Properties predicted by machine learning for known or invented materials.

We ran ML-r²SCAN+U on LaUMoO6 (space group P-31c) (remark: without LO-TO splitting) and found that its highest zone-center phonon frequency is 687 cm⁻¹.

We ran ML-r²SCAN+U and HSE06 on orthorhombic RbZnMoF₆ (space group Imma) and found that its static dielectric constant is 7.9.